crystal	space group	system	functional	remark	result
Sr2HfB2PdO9	P2/c	point defect V_O^{0}, O-rich growth conditions	ML-DFT-r2SCAN	-	defect formation energy 1.92 eV
BaZr0.75Sn0.25O3/PbHfO3 on Ba0.5Pb0.5ZrO3(001)	-	-	an ML model of a dielectric-dependent hybrid+SOC	this method failed a lab check	CBM of PbHfO3 relative to BaZr0.75Sn0.25O3 -1.19 eV
Li2Ga2Se3S	C2	point defect Ga_Li	ML-r2SCAN with HSE06 band edges	further charges may be stable	(+/0) charge transition level above the VBM 2.04 eV
potassium tetraiodopalladate (K2PdI4)	I4/mmm	-	ML-r2SCAN+rVV10	-	εs 6.6